These calculated values have been blurred a little, so none is exact.

If you need the (+1/0) level relative to the valence band maximum for a nearest-neighbor Zn<sub>In</sub>–Zn<sub>In</sub> pair in bixbyite In<sub>2</sub>O<sub>3</sub> (Ia-3) (remark: the host may rearrange around Zn_In–Zn_In(+1)), approximate PBE0 gives 0.96 eV.
The table lists the approximate DFT-r2SCAN (+2/+1) level relative to the valence band maximum for a nearest-neighbor Hf<sub>Y</sub>–Zr<sub>Y</sub> pair in cubic Y<sub>2</sub>O<sub>3</sub> as 3.98 eV.
The (0/-1) level relative to the valence band maximum obtained with approximate DFT-HSE06 for C on Si's site next to a vacancy of Si in diamond cubic Si (Fd-3m) is 0.16 eV.
In this work, the (-1/-2) level relative to the valence band maximum for La on Ca's site next to Na on Ca's site in CaF2 (Fm-3m) (remark: the host may rearrange around La_Ca–Na_Ca(-2)) at the approximate DFT-HSE06 level is about 9.15 eV.
If approximate DFT-r2SCAN is used for a nearest-neighbor Al<sub>Si</sub>–C<sub>i</sub> pair in 4H-SiC, the resulting (-1/-2) level relative to the valence band maximum is 2.72 eV.
With the approximate PBE0 functional, the (+5/+3) level relative to the valence band maximum for Ge on In's site next to N on O's site in bixbyite In2O3 (Ia-3) (remark: the host may rearrange around Ge_In–N_O(+5); Ge_In–N_O(+5) may not be converged) works out to about 1.3 eV.
Within the approximate PBE0 approximation, the (+1/0) level relative to the valence band maximum for Al on Si's site next to a vacancy of O in ZrSiO4 (I41/amd) takes the value about 4.5 eV.
With the approximate PBE0 functional, the (+3/+2) level relative to the valence band maximum for a nearest-neighbor C<sub>N</sub>–Mg<sub>Si</sub> pair in β-Si<sub>3</sub>N<sub>4</sub> (P6<sub>3</sub>/m) (remark: C_N–Mg_Si(+3) can rearrange into a lower defect; C_N–Mg_Si can rearrange into a lower defect) works out to 1.0 eV.
The entry for P on Ge's site in α-quartz GeO2 (P3121) (remark: the host may rearrange around P_Ge(-1)) records the approximate DFT-r2SCAN (+1/-1) level relative to the valence band maximum as about 4.59 eV.
